Estimates, from a fitted model

# ML-estimated room-temperature thermal conductivity [W/(cm K)]; ML-estimated Debye temperature [K]
KMgBi₀.₉As₀.₁: 0.0253 220
Sc₄Sb₂Se₉: 0.0130 240
Li6Tl4Se5: 0.0089 160
SiAg₈Se₆ (No. 33): 0.00242 150
C2.9Ge0.1H10AsCl (Pnma): 0.0209 230
Tl2Mg3Se4: 0.0098 190
Cs7Pd3I19: 0.0056 98
CoVTi₂: 0.259 390